Q: What does ML-r²SCAN with hybrid band edges give for a-BO1.29N0.14/1L tungsten disulfide (remark: a learned potential made the glass; this method failed a lab check)?
A: The electron barrier is 3.1 eV.

Task: estimate the ML-r²SCAN with hybrid band edges result for a-TiZrS4/gallium nitride (remark: a learned potential made the glass; this method failed a lab check).
Answer: electron barrier 0.6 eV

Q: What does ML-r²SCAN with hybrid band edges give for a-LaO0.91N0.39/1L molybdenum disulfide (remark: a learned potential made the glass; this method failed a lab check)?
A: The electron barrier is 2.2 eV.

Task: estimate the ML-r²SCAN with hybrid band edges result for a-Lu0.6B0.4O1.5/4H-SiC (remark: a learned potential made the glass; this method failed a lab check).
Answer: electron barrier 1.1 eV

Task: estimate the ML-r²SCAN with hybrid band edges result for amorphous Zr1O1.22N0.52 on monolayer WSe2 (remark: a learned potential made the glass; this method failed a lab check).
Answer: electron barrier 0.8 eV

Task: estimate the ML-r²SCAN with hybrid band edges result for a-Zn0.9Zr0.1O1.1/3C-SiC (remark: a learned potential made the glass; this method failed a lab check).
Answer: electron barrier 0.0 eV

Task: estimate the ML-r²SCAN with hybrid band edges result for amorphous SiTiO4 on 3C-SiC (remark: a learned potential made the glass; this method failed a lab check).
Answer: electron barrier 1.6 eV

Task: estimate the ML-r²SCAN with hybrid band edges result for a-Y0.6P0.4Se1.9/1L tungsten diselenide (remark: a learned potential made the glass; this method failed a lab check).
Answer: electron barrier 0.7 eV

Q: What does ML-r²SCAN with hybrid band edges give for a-La2O3/InGaAs2 (remark: a learned potential made the glass; this method failed a lab check)?
A: The electron barrier is 2.7 eV.

Q: What does ML-r²SCAN with hybrid band edges give for a-Al0.7Nb0.3O1.8/SiGe3 (remark: a learned potential made the glass; this method failed a lab check)?
A: The electron barrier is 1.5 eV.

Task: estimate the ML-r²SCAN with hybrid band edges result for a-Hf0.6Al0.4O1.8/1L tungsten disulfide (remark: a learned potential made the glass; this method failed a lab check).
Answer: electron barrier 2.0 eV

Task: estimate the ML-r²SCAN with hybrid band edges result for a-Ta0.6P0.4O2.5/1L tungsten disulfide (remark: a learned potential made the glass; this method failed a lab check).
Answer: electron barrier 0.6 eV

Task: estimate the ML-r²SCAN with hybrid band edges result for a-Ga0.6Hf0.4O1.7/4H-SiC (remark: a learned potential made the glass; this method failed a lab check).
Answer: electron barrier -0.1 eV

Q: What does ML-r²SCAN with hybrid band edges give for amorphous Be0.9Mg0.1O1 on Ga2AsP (remark: a learned potential made the glass; this method failed a lab check)?
A: The electron barrier is 2.8 eV.

Task: estimate the ML-r²SCAN with hybrid band edges result for a-P0.8Sm0.2O2.3/gallium nitride (remark: a learned potential made the glass; this method failed a lab check; 4f levels left out).
Answer: electron barrier 4.6 eV

Q: What does ML-r²SCAN with hybrid band edges give for amorphous Sm0.9Y0.1O1.5 on GaN (remark: a learned potential made the glass; this method failed a lab check; 4f levels left out)?
A: The electron barrier is 1.2 eV.

Task: estimate the ML-r²SCAN with hybrid band edges result for amorphous Sr0.5Ho0.5O1.5Sc0.17 on Ge (remark: a learned potential made the glass; this method failed a lab check; 4f levels left out).
Answer: electron barrier 2.4 eV

Task: estimate the ML-r²SCAN with hybrid band edges result for a-Ba0.8Ga0.2O1.1/4H-SiC (remark: a learned potential made the glass; this method failed a lab check).
Answer: electron barrier -0.2 eV

Task: estimate the ML-r²SCAN with hybrid band edges result for a-Nb0.6Mg0.4O1.9/4H-SiC (remark: a learned potential made the glass; this method failed a lab check).
Answer: electron barrier -0.1 eV

Task: estimate the ML-r²SCAN with hybrid band edges result for a-Ti0.6Ga0.4O1.8/indium arsenide (remark: a learned potential made the glass; this method failed a lab check).
Answer: electron barrier 2.3 eV

Q: What does ML-r²SCAN with hybrid band edges give for a-Y0.9Ti0.1O0.94N0.4/gallium nitride (remark: a learned potential made the glass; this method failed a lab check)?
A: The electron barrier is 1.0 eV.

Task: estimate the ML-r²SCAN with hybrid band edges result for a-Ti0.8Sr0.2O1.8/indium phosphide (remark: a learned potential made the glass; this method failed a lab check).
Answer: electron barrier 1.6 eV

Task: estimate the ML-r²SCAN with hybrid band edges result for amorphous Y0.9Ge0.1O1.55 on GaN (remark: a learned potential made the glass; this method failed a lab check).
Answer: electron barrier 1.4 eV

Task: estimate the ML-r²SCAN with hybrid band edges result for a-Sc0.8B0.2O1.5/4H-SiC (remark: a learned potential made the glass; this method failed a lab check).
Answer: electron barrier 0.9 eV

Task: estimate the ML-r²SCAN with hybrid band edges result for a-Lu0.8Hf0.2O0.97N0.42/1L molybdenum disulfide (remark: a learned potential made the glass; this method failed a lab check).
Answer: electron barrier 2.6 eV

Q: What does ML-r²SCAN with hybrid band edges give for a-Ta0.8Ba0.2O2.2/InGaAs2 (remark: a learned potential made the glass; this method failed a lab check)?
A: The electron barrier is 2.3 eV.

Q: What does ML-r²SCAN with hybrid band edges give for amorphous Ga2Be2O5 on GaN (remark: a learned potential made the glass; this method failed a lab check)?
A: The electron barrier is 1.3 eV.

Q: What does ML-r²SCAN with hybrid band edges give for a-Ta0.7Dy0.3O2.2/4H-SiC (remark: a learned potential made the glass; this method failed a lab check; 4f levels left out)?
A: The electron barrier is 0.3 eV.

Task: estimate the ML-r²SCAN with hybrid band edges result for a-In0.6Ta0.4O1.9/silicon (remark: a learned potential made the glass; this method failed a lab check).
Answer: electron barrier -0.3 eV

Task: estimate the ML-r²SCAN with hybrid band edges result for a-P0.6La0.4O2.1/4H-SiC (remark: a learned potential made the glass; this method failed a lab check).
Answer: electron barrier 3.2 eV

Q: What does ML-r²SCAN with hybrid band edges give for a-AlO1.29N0.14/gallium arsenide (remark: a learned potential made the glass; this method failed a lab check)?
A: The electron barrier is 2.0 eV.

Task: estimate the ML-r²SCAN with hybrid band edges result for amorphous Ta0.9Ga0.1O2.4 on GaN (remark: a learned potential made the glass; this method failed a lab check).
Answer: electron barrier 1.3 eV